Neural-network predictions

Within ML-r2SCAN, Rb2HVO4 in P21 is found to have a m_e* of 10.7 mₑ.

trigonal Rb3LaV2O8 in P-3m1, No. 164 was studied in ML-r2SCAN, where its m_e* equals 1.88 mₑ.

Within ML-r2SCAN+rVV10, hexagonal ordered W0.75Mo0.25TeSe in P-6m2, No. 187 is found to have a m_e* of 0.54 mₑ.

rhombohedral KBiS2 in R-3m, No. 166 was studied in ML-r2SCAN+rVV10, where its m_e* equals 0.29 mₑ.

Within ML-r2SCAN, trigonal NaLiGeTeO6 in P-31c, No. 163 is found to have a m_e* of 0.51 mₑ.

Within ML-HSE06 with spin-orbit coupling where it matters, over all directions, trigonal AlNbO4 in P3121, No. 152 is found to have a m_e* of 2.25 mₑ.

Within ML-r2SCAN+rVV10, C7H12Cl3NO4 in P-1 is found to have a m_e* of 7.6 mₑ.

Within ML-r2SCAN+rVV10, C16H16F3NO4 in P-1 is found to have a m_e* of 10.1 mₑ.